Machine-learning estimates, not calculations

| Formula | Theory | Remark | Work of interfacial separation [J/m²] |
|---|---|---|---|
| tetragonal Ir3Si(001) on a delafossite PtCoO2(0001) substrate | ML-estimated r2SCAN+rVV10 | - | 5.76 |
| tetragonal GeO2(100) on a cubic CsF(100) substrate | ML-estimated r2SCAN+rVV10 | - | 0.34 |
| cubic TiN(100) on a tetragonal YSi2(001) substrate | ML-estimated r2SCAN+rVV10 | - | 1.26 |
| hexagonal TaS2(0001) on a tetragonal CuInSe2(103) substrate | ML-estimated r2SCAN+rVV10 | this method failed a lab check: work of separation | 0.37 |